{"formula": "P-6m2 TaN(10-10)/Pmn21 Ag3PS4(110) interface", "xc": "ML-r²SCAN+rVV10 with HSE06 band edges", "remark": "this method failed a lab check", "electron Schottky barrier [eV]": 1.77}